Crystal & Symmetry & Functional & Young's modulus [GPa] \\
\hline
orthorhombic CaCuB$_{10}$ & #65 & ML-DFT (r2SCAN) & 311 \\